monoclinic La₆PtGe₂Se₃ [C2/m]; ML-r²SCAN+rVV10; DOS at EF with SOC: 0.421 per eV per atom
trigonal CdMnS₂ [P3m1]; ML-r²SCAN shifted to the HSE06 gap; static electronic birefringence: 0.029